Estimated by a model fitted to DFT

Ba2OTe(001)/CdO(100) junction; ML-estimated r2SCAN+rVV10; interfacial work of separation: 0.62 J/m^2
NiB(010)/CrB(111) junction; ML-estimated r2SCAN+rVV10; interfacial work of separation: 3.08 J/m^2
R-3m PtCoO2(01-12) on C2/m CuAl(11-2); ML-estimated r2SCAN+rVV10; interfacial work of separation: 2.62 J/m^2
Al-terminated 312 MAX-structured Ti3AlC2(0001) covered by CuAu(101); ML-estimated r2SCAN+rVV10 (remark: this method has passed no lab check, and failed one on pairs that react); interfacial work of separation: 2.9 J/m^2
thortveitite-structured Y2Si2O7(110) covered by Ga(010); ML-estimated r2SCAN+rVV10 (remark: this method failed a lab check: a work of adhesion's change between two substrates); interfacial work of separation: 0.73 J/m^2
NdZn(110)/CoPt(001) junction; ML-estimated r2SCAN+rVV10; interfacial work of separation: 3.81 J/m^2
Pd3S(111)/Cu(100) junction; ML-estimated r2SCAN+rVV10; interfacial work of separation: 3.34 J/m^2
Nb3S4(10-10)/Ir2P(111) junction; ML-estimated r2SCAN+rVV10; interfacial work of separation: 2.05 J/m^2
Nb3Te(110)/Tm2O3(110) junction; ML-estimated r2SCAN+rVV10 (remark: this method failed a lab check: work of separation); interfacial work of separation: 2.6 J/m^2
Zr2InN(0001)/Ca4As2O(001) junction; ML-estimated r2SCAN+rVV10 (remark: this method failed a lab check: work of separation); interfacial work of separation: 1.36 J/m^2
YZn(111)/In2Ge2O7(110) junction; ML-estimated r2SCAN+rVV10 (remark: this method failed a lab check: work of separation); interfacial work of separation: 2.69 J/m^2
hexagonal GaN(11-20)/La2Si2O7(011) junction; ML-estimated r2SCAN+rVV10; interfacial work of separation: 1.23 J/m^2
cubic ZnS(100)/MnTiO3(01-12) junction; ML-estimated r2SCAN+rVV10; interfacial work of separation: 1.27 J/m^2
YRh2(111)/Co2MnSi(111) junction; ML-estimated r2SCAN+rVV10; interfacial work of separation: 3.7 J/m^2
RbN3(100)/Zr2N2S(0001) junction; ML-estimated r2SCAN+rVV10; interfacial work of separation: 0.53 J/m^2
BiInO3(100)/Li2S(110) junction; ML-estimated r2SCAN+rVV10; interfacial work of separation: 1.18 J/m^2
Gd2BiO2(001)/Ba2NF(10-14) junction; ML-estimated r2SCAN+rVV10 (remark: this method failed a lab check: work of separation); interfacial work of separation: 1.8 J/m^2
FeP2(010)/trigonal SiO2(10-10) junction; ML-estimated r2SCAN+rVV10; interfacial work of separation: 2.23 J/m^2
Pm-3m TbHg(111) on Pm-3m Ti3AlC(111); ML-estimated r2SCAN+rVV10; interfacial work of separation: 3.04 J/m^2
CrB-structured NbB(111) covered by Cu(111); ML-estimated r2SCAN+rVV10 (remark: this method has passed no lab check, and failed one on pairs that react); interfacial work of separation: 3.52 J/m^2
Ca3GeO(121)/CdTe(100) junction; ML-estimated r2SCAN+rVV10; interfacial work of separation: 1.05 J/m^2
NbRu(101)/Ag2F(10-10) junction; ML-estimated r2SCAN+rVV10; interfacial work of separation: 2.88 J/m^2
Ta6S(100)/TlF(100) junction; ML-estimated r2SCAN+rVV10 (remark: this method failed a lab check: work of separation); interfacial work of separation: 0.72 J/m^2
MgTe(10-10)/YI3(0001) junction; ML-estimated r2SCAN+rVV10; interfacial work of separation: 0.18 J/m^2